Neural-network predictions (not simulated directly).

formula & functional & remark & estimated E_Tauc [eV] \\
\hline
melt-quenched amorphous Sn0.51B0.34In0.15Ox & ML-r2SCAN with HSE06's shift & a learned potential made the glass; this method failed a lab check & 2.94 \\